Surrogate-model predictions for real and hypothetical materials (not simulated directly)

Q: What does ML-r²SCAN+rVV10 with HSE06 band edges give for MgO$_2$H$_2$ (0001) with a LaPd$_3$ (100) overlayer (remark: this method failed a lab check)?
A: The n-type Schottky barrier height is 2.27 eV.

Q: What does ML-r²SCAN+rVV10 with HSE06 band edges give for rhombohedral LaAlO$_3$ (01-12) with an Al (100) overlayer (remark: this method failed a lab check)?
A: The n-type Schottky barrier height is 1.88 eV.